formula; space group; method; shear modulus [GPa]
LaAgO2; I4/mmm; ML-r2SCAN; 20.7
Sc-Zr-Al compound ScZr₂Al₆; P6/mmm, #191; ML-r2SCAN; 85
Ca2Pd2Ge; Fdd2; ML-r2SCAN; 27.4
calcium tantalum aluminum nitride Ca₄TaAlN₅; Fmmm, #69; ML-r2SCAN; 61